Output of a DFT surrogate for real and hypothetical materials.

Ni3Pt4Pd in I4/mmm by ML-DFT-PBEsol → intrinsic resistivity at 300 K 8 micro-ohm cm
orthorhombic GeIn2S4 in Pnma, orthorhombic by ML-r²SCAN+rVV10 → isotopically pure average lattice thermal conductivity at 300 K (r2SCAN, BTE) 2.4 W/(m K)